## V(110) on BeO(10−10) (wurtzite structure)
ML-r²SCAN+rVV10 with HSE06 band edges results
Schottky barrier Φ$_{n}$: 4.8 eV

## aluminum silicon oxynitride glass (Si/(Al+Si) = 0.41, N/(N+O) = 0.36)
ML-HSE06 results
remark: a learned potential made the glass
estimated electronic gap counting tail states: 4.3 eV

## CeAgPO (P4/nmm)
ML-r²SCAN results
enthalpy of formation: -1.9 eV per atom

## Ba6Hf4Zr2Zn3O21 (P-1)
ML-r²SCAN+U results
estimated bandgap: 4.2 eV

## Cs$_{2}$BeFe(CN)$_{6}$ (Fm-3m, no. 225)
ML-r²SCAN results
remark: without LO-TO splitting
highest Γ-point phonon frequency: 2282 cm⁻¹

## 1L-WS$_{2}$ in contact with HfN(100)
ML-r²SCAN+rVV10 with HSE06 band edges results
remark: this method failed a lab check
Schottky barrier Φ$_{n}$: 0.3 eV

## Ca$_{3}$La$_{2}$Si$_{10}$Ni$_{2}$Os$_{3}$ (Cmcm, no. 63)
ML-HSE06 results
estimated bandgap: 0.0 eV

## (100)-oriented ScPd$_{2}$Ge surface (Fm-3m, no. 225)
ML-r²SCAN results
vacuum work function: 4.3 eV

## cubic pyrochlore Gd$_{2}$Pt$_{2}$O$_{7}$
ML-r²SCAN results
bulk modulus: 208 GPa

## TaCl$_{4}$ (C2/m, no. 12)
ML-HSE06+D3 results
estimated bandgap: 2.2 eV

## (021)-oriented Cs$_{2}$Li$_{2}$SiO$_{4}$ surface (P-1, no. 2)
ML-r²SCAN results
ionization energy: 3.3 eV

## KLiAg$_{2}$F$_{4}$ (I222, no. 23)
ML-r²SCAN+rVV10 results
m$_{h}$: 1.7 m_0